Machine-learning estimates, not calculations

When NbB (010) covered by Pd13Te3 (100) is calculated with surrogate r2SCAN+rVV10, the W_sep is 5.15 J m⁻².